These calculated values have been blurred a little, so none is exact

[approximate HSE06] HfO2 (space group Pca21), Ta on Hf's site next to interstitial H: (2−/3−) defect level above the top of the valence band = 5.11 eV